Machine-learning estimates, not calculations

Q: What does ML-estimated r2SCAN+rVV10 give for I41/amd Mg2NF(101) on P21/m V2O5(001)?
A: The ideal work of separation is 0.83 J m⁻².

Q: What does ML-estimated r2SCAN+rVV10 give for a rhombohedral B (10-11)/trigonal CaMg<sub>2</sub>As<sub>2</sub> (0001) junction?
A: The ideal work of separation is 1.61 J m⁻².

Q: What does ML-estimated r2SCAN+rVV10 give for a tetragonal Zr<sub>9</sub>S<sub>2</sub> (001)/tetragonal HfSiS (001) junction?
A: The ideal work of separation is 2.07 J m⁻².

Task: estimate the ML-estimated r2SCAN+rVV10 result for a cubic YZn (100)/cubic GaAs (110) junction (remark: this method failed a lab check: work of separation).
Answer: ideal work of separation 2.19 J m⁻²